Estimated by a model fitted to DFT

* PtSn(10-10) (P6_3/mmc)/CaS(100) (Fm-3m): estimated r2SCAN+rVV10 (remark: this method failed a lab check: work of separation) W_sep 0.77 J/m2
* TaSi2(0001) (P6_422)/Ta2GaC(0001) (P6_3/mmc): estimated r2SCAN+rVV10 W_sep 5.19 J/m2
* Pnma YAlO3(100) on Pnnm In4Se3(010): estimated r2SCAN+rVV10 W_sep 0.49 J/m2
* I4/mmm Pt2Si(112) on P-3m1 La2O2Se(0001): estimated r2SCAN+rVV10 (remark: this method failed a lab check: work of separation) W_sep 1.09 J/m2